compound & symmetry & system & method & result \\
\hline
yttrium scandium niobium oxide (Y2Sc3Nb5O20) & P2/c & calculated at 300 K & ML-r²SCAN & isotopically pure κph 2.8 W/m-K \\
Cs3RbK2As2 & P3m1 & temperature: 300 & ML-r2SCAN+rVV10 & isotopically pure average lattice thermal conductivity at 300 K (r2SCAN, BTE) 0.4 W/m-K \\
Sr2Lu2O5 & Cm & at 300 K & ML-r2SCAN+U & isotopically pure κph 4 W/m-K \\
Ag3NbTe2O2 & Cmm2 & - & ML-r²SCAN & isotopically pure average lattice thermal conductivity at 300 K (r2SCAN, BTE) 1.2 W/m-K \\
copper niobium vanadium telluride (Cu6NbVTe8) & P21 & calculated at 300 K & ML-r2SCAN+rVV10 & isotopically pure κph 4 W/m-K \\
SrCaGaPC & P21/m & at 300 K & ML-r²SCAN & isotopically pure κph 4 W/m-K \\
ordered InAs1.5P0.5 & P21 & temperature: 300 & ML-r²SCAN & isotopically pure average lattice thermal conductivity at 300 K (r2SCAN, BTE) 8 W/m-K \\
MgAl2Sb2Te & Imm2 & calculated at 300 K & ML-r2SCAN+rVV10 & isotopically pure κph 17 W/m-K \\